Machine-learning estimates, not calculations

A Te atom occupying a Ge site next to a Cr_i interstitial in germanium was studied in ML-HSE06, where its energy released by the reaction Te_Ge(+2) + Cr_i(0) + e⁻ → Te_Ge–Cr_i(+1) equals 0.49 eV.

The Be-on-Al substitution in the first coordination shell of N on the O sublattice in α-Al2O3 was studied in surrogate HSE06 (remark: shallow levels aren't counted), where its ε(+2/+1) referenced to the valence band edge equals 1.98 eV.

Within ML-HSE06, Ti in place of one B atom next to a N vacancy in BN (F-43m) is found to have an energy lowering upon pairing, Ti_B(0) + v_N(-1) → Ti_B–v_N(-1) of 5.08 eV.

Within estimated HSE06, a nearest-neighbor pair of sulfur substituting for oxygen and rhenium on the indium site in c-In2O3 (remark: shallow levels aren't counted) is found to have a transition level above valence band (+3/+2) of 1.75 eV.

Within estimated HSE06, the Br_O-Cu_i pair in α-quartz SiO2 (P3221) is found to have a binding energy at E_F = the valence band's top of -1.41 eV.

Within surrogate HSE06, a single Ca atom replacing Zn immediately neighbouring Ca at a site normally held by Zn in wurtzite ZnO is found to have a binding energy when E_F lies at mid-gap of -0.08 eV.

Within ML-estimated HSE06, Lu substituting for Hf paired with N occupying one O site at nearest-neighbour distance in monoclinic HfO2 (remark: shallow levels aren't counted) is found to have a transition level above valence band (+1/-2) of 2.08 eV.

Al on the Sn site next to As at a Sn site in rutile SnO2 (P42/mnm) was studied in estimated HSE06, where its fixed-charge binding energy for Al_Sn(0) + As_Sn(+1) → Al_Sn–As_Sn(+1) equals 0.26 eV.